formula & theory & unrelaxed W_sep [J/m^2] \\
\hline
ZrS₃ monolayer/Ag (100) & ML-r²SCAN+rVV10 & 0.8 \\
MoS₂ monolayer/Cd (0001) & ML-r²SCAN+rVV10 & 0.5 \\